Surrogate-model predictions

With ML-DFT-HSE06, we obtain for tellurium incorporated on the oxygen sublattice complexed with a vacant oxygen site in monoclinic hafnium oxide a pairing energy for Te(O)⁰ + Va(O)²⁺ → (Te(O)-Va(O))²⁺ (energy released on pairing) of 1.82 eV.

Calculations on gallium incorporated on the tin sublattice complexed with niobium incorporated on the tin sublattice in tetragonal tin monoxide with ML-predicted DFT-HSE06 yield a pairing energy for Ga(Sn)⁰ + Nb(Sn)⁺ → (Ga(Sn)-Nb(Sn))⁺ (energy released on pairing) of 0.08 eV.

Calculations on vacancy-assisted diffusion of substitutional gallium on indium sites in cubic In₂O₃ (indium oxide) (space group #206) (bixbyite, q = -3) with ML-estimated DFT-HSE06 yield a migration barrier of 2.03 eV.

With ML-predicted DFT-HSE06, we obtain for lithium incorporated on the gallium sublattice complexed with a vacant antimony site in zinc-blende gallium antimonide (space group #216) a pairing energy for neutral defects (energy released on pairing) of 1.57 eV.